Hf3Si gate on a-Al2O3 by ML-DFT-r2SCAN (remark: a learned potential made the glass) -> work of adhesion W_ad for rigid separation 2.94 J/m2
Pb3SnS4 (Pm-3m, cubic) by ML-r2SCAN+rVV10 -> E_f -0.59 eV per atom
BaCu4O5 (R-3m, rhombohedral) by ML-r2SCANh -> high-frequency dielectric constant 5.11
Zn3BaSe4 (P-43m), (100) surface, from the bulk band edges by ML-DFT-HSE06 -> ionization energy 5.27 eV
CaLa3Sb4 (Pm-3m) by ML-DFT-r2SCAN -> estimated bandgap 0.00 eV
EuMo6O8 (P-1, triclinic), (001) facet by ML-DFT-r2SCAN -> electron work function 4.14 eV
SrPuCo2BiO9 (P-31c, trigonal) by ML-r2SCAN+U and HSE06 -> high-frequency dielectric constant 5.03
Ba2Mg2IrRuO12 (C2/m, monoclinic) by ML-DFT-r2SCAN -> m_e* 4.9 m₀